Predictions of a model fitted to DFT for known or invented materials (not first-principles results):

Q: What does ML-r2SCAN + spin-orbit coupling give for SrTi(BO3)2 (R-3)?
A: The conduction-band spin splitting Δc is 0.0 meV.

Task: estimate the ML-r2SCAN meta-GGA result for InAl4B3 (P63/mmc).
Answer: imaginary part of the dielectric constant due to interband transitions at 0.75 eV 30.8

Q: What does ML-r2SCAN+rVV10 shifted to the HSE06 gap give for In2YNaCl6 (R3)?
A: The n(E ⊥ c) at 589 nm is 1.97.

Task: estimate the ML-r2SCAN meta-GGA result for Sn2Ni8B (Immm).
Answer: imaginary part of the relative permittivity at 633 nm 16.0